Estimated by a model fitted to DFT

crystal	theory	remark	interface separation energy [J/m2]
film of P6$_3$/mmc Ti(10-11) on P6$_3$/mmc BN(0001)	estimated r2SCAN+rVV10	this method failed a lab check: work of separation	1
film of Pm-3n Mo$_3$Ga(100) on Fm-3m SrTe(100)	estimated r2SCAN+rVV10	this method failed a lab check: work of separation	1.6
film of I-4 Cu$_2$ZnGeTe$_4$(001) on Cmcm SnSe(010)	estimated r2SCAN+rVV10	-	0.6
film of P6/mmm BaAg$_5$(11-21) on P2$_1$/c Bi$_2$O$_3$(010)	estimated r2SCAN+rVV10	this method failed a lab check: work of separation	0.8
film of P2$_1$/c Co$_2$Al$_9$(101) on Pm-3n Mo$_3$Ge(111)	estimated r2SCAN+rVV10	-	4.1
film of P6$_3$/mmc Ta$_4$AlC$_3$(0001) on Pm-3m PdCu$_3$(100)	estimated r2SCAN+rVV10	-	4.6
film of P-6m2 MoP(10-11) on Fm-3m CaSe(100)	estimated r2SCAN+rVV10	this method failed a lab check: work of separation	1.5
film of C2/m Pt$_3$Si(110) on P4/mmm MnPd(001)	estimated r2SCAN+rVV10	-	4